Surrogate-model predictions

When chromium hopping between interstitial positions in monoclinic hafnium dioxide (HfO2) (space group P2_1/c, #14) (monoclinic, q=+1) is calculated with estimated DFT (r2SCAN), the migration barrier is 2.84 eV.
When a phosphorus-on-oxygen substitution adjacent to a lithium-on-aluminum substitution (PO–LiAl) in α-aluminium oxide is calculated with surrogate hybrid DFT (HSE06) (remark: shallow levels aren't counted), the (-2/-3) triple acceptor level below the conduction band is 3.24 eV.
When migration of the Bi_C–V_C pair in cubic carborundum (SiC) (space group F-43m, #216) (3C, q=-2) is calculated with ML-predicted DFT (r2SCAN), the migration barrier is 5.14 eV.
When a vacancy of Si next to interstitial Mn in diamond cubic Si (space group Fd-3m) is calculated with estimated hybrid DFT (HSE06), the association energy (energy released on pairing) for neutral pair from neutral constituents is 3.11 eV.
We ran ML-hybrid DFT (HSE06) on an iron interstitial adjacent to a chromium interstitial (Fe_i–Cr_i) in rutile (titania) and found that its association energy (energy released on pairing) for Cr_i•• + Fe_i• -> (Cr_i–Fe_i)••• is 0.21 eV.
We ran estimated hybrid DFT (HSE06) on a chlorine interstitial adjacent to a silicon-on-oxygen substitution (Cl_i–Si_O) in A-lanthanum(III) oxide and found that its association energy (energy released on pairing) for Si_O× + Cl_i′ -> (Si_O–Cl_i)′ is 1.09 eV.
We ran ML-predicted hybrid DFT (HSE06) on a tellurium-on-oxygen substitution adjacent to a rhenium-on-zirconium substitution (TeO–ReZr) in monoclinic hafnium zirconate (HfZrO4) (space group Pc, #7) (an ordered alloy) and found that its association energy (energy released on pairing) for EF at midgap is 0.81 eV.
When migration of the Re_N–V_N pair in hexagonal tantalum mononitride (TaN) (space group P-6m2, #187) (WC-type) is calculated with surrogate DFT (r2SCAN), the migration barrier is 4.87 eV.
When Si on O's site next to a vacancy of O in alpha-SnO (space group P4/nmm) is calculated with ML-hybrid DFT (HSE06), the association energy (energy released on pairing) for EF at the CBM is 0.73 eV.
When a scandium-on-indium substitution adjacent to a calcium-on-indium substitution (ScIn–CaIn) in bixbyite indium sesquioxide is calculated with ML-predicted hybrid DFT (HSE06) (remark: shallow levels aren't counted), the (+1/0) donor level above the valence band is 0.48 eV.
We ran surrogate hybrid DFT (HSE06) on Cd on Ga's site next to a vacancy of Zn in InGaZnO4 (space group P2/m) (an ordered alloy) and found that its association energy (energy released on pairing) for neutral pair from neutral constituents is 1.38 eV.
We ran estimated hybrid DFT (HSE06) on migration of the N_O–V_O pair in tetragonal zirconium oxide (ZrO2) (space group P4_2/nmc, #137) (tetragonal, q=+1) and found that its migration barrier is 1.15 eV.